Surrogate-model predictions

Formula  Space group  Case  Functional  Remark  Result
monoclinic ZrO2  P21/c  Cu atom occupying a Zr site next to P substituting for O  ML-estimated HSE06  shallow levels aren't counted  0/-2 thermodynamic level (from VBM) 3.33 eV
4H-SiC  -  substitutional Cl on the Si site with a single Te atom replacing Si as its nearest neighbour  ML-HSE06  -  binding energy of the pair in charge state +1 1.52 eV